A fitted model's guesses for materials that may not exist:

According to ML-DFT (r2SCAN), MoMn2SiN [P4/mbm, #127] has a resistivity × MFP, worst axis of 21.6 ×10⁻¹⁶ Ω m².
According to ML-DFT (r2SCAN), Ti4Zn7InIr8 [Pmm2, #25] has a resistivity × MFP, worst axis of 64 ×10⁻¹⁶ Ω m².
According to ML-DFT (r2SCAN), LaZn2CoGa [P2/m, #10] has a resistivity × MFP, worst axis of 36.8 ×10⁻¹⁶ Ω m².
At the ML-DFT (r2SCAN) level, ScIn4Ag8Pt [P-4] shows a resistivity × MFP, worst axis of 19.9 ×10⁻¹⁶ Ω m².
At the ML-DFT (r2SCAN) level, LaMgZnGa2 [I-4m2] shows a resistivity × MFP, worst axis of 24.5 ×10⁻¹⁶ Ω m².
According to ML-DFT (r2SCAN), Ba2InN [Cmcm] has a resistivity × MFP, worst axis of 185 ×10⁻¹⁶ Ω m².
According to ML-DFT (r2SCAN), Nb3WMo4 [P4/mmm] has a resistivity × MFP, worst axis of 8.5 ×10⁻¹⁶ Ω m².
At the ML-DFT (r2SCAN) level, SrMgTiPt [P-42m, #111] shows a resistivity × MFP, worst axis of 61 ×10⁻¹⁶ Ω m².
According to ML-DFT (r2SCAN), LaEuIr2P2O2 [P4mm] has a resistivity × MFP, worst axis of 210 ×10⁻¹⁶ Ω m².
According to ML-DFT (r2SCAN), Ni2PdSi2 [Pm, #6] has a resistivity × MFP, worst axis of 20.6 ×10⁻¹⁶ Ω m².
At the ML-DFT (r2SCAN) level, LaYPt8B2 [P6/mmm, #191] shows a resistivity × MFP, worst axis of 32.5 ×10⁻¹⁶ Ω m².
At the ML-DFT (r2SCAN) level, HoHfRh [Pnma, #62] shows a resistivity × MFP, worst axis of 29.6 ×10⁻¹⁶ Ω m².
At the ML-DFT (r2SCAN) level, V2ZnCrCu2Ir2 [Cmm2] shows a resistivity × MFP, worst axis of 44.2 ×10⁻¹⁶ Ω m².
At the ML-DFT (r2SCAN) level, Al3Ge9Te12Se4 [R3m, #160] shows a resistivity × MFP, worst axis of 136 ×10⁻¹⁶ Ω m².
According to ML-DFT (r2SCAN), Ca2Au4Al5 [Fmmm] has a resistivity × MFP, worst axis of 30.0 ×10⁻¹⁶ Ω m².
According to ML-r2SCAN+rVV10, Ba3Li2As4 [C2/m, #12] has a resistivity × MFP, worst axis of 638 ×10⁻¹⁶ Ω m².
According to ML-DFT (r2SCAN), La2HoGa8Pd3 [P1, #1] has a resistivity × MFP, worst axis of 33.3 ×10⁻¹⁶ Ω m².
At the ML-DFT (r2SCAN) level, ZrTa2Ti9Pt3Se22 [C2/m, #12] shows a resistivity × MFP, worst axis of 84 ×10⁻¹⁶ Ω m².
According to ML-DFT (r2SCAN), Li15TiV5Sn3 [P4/mbm] has a resistivity × MFP, worst axis of 127 ×10⁻¹⁶ Ω m².
At the ML-r2SCAN+rVV10 level, CuCoSe4 [C2/m, #12] shows a resistivity × MFP, worst axis of 49.3 ×10⁻¹⁶ Ω m².
At the ML-DFT (r2SCAN) level, Pd11Mg5 [P2/m, #10] shows a resistivity × MFP, worst axis of 22.5 ×10⁻¹⁶ Ω m².
At the ML-DFT (r2SCAN) level, TaFe2Si15Pt11 [Pnma, #62] shows a resistivity × MFP, worst axis of 103 ×10⁻¹⁶ Ω m².
According to ML-DFT (r2SCAN), Y2Zn3 [R-3m, #166] has a resistivity × MFP, worst axis of 22.4 ×10⁻¹⁶ Ω m².
According to ML-DFT (r2SCAN), Ca3Ga5 [Cmcm, #63] has a resistivity × MFP, worst axis of 60 ×10⁻¹⁶ Ω m².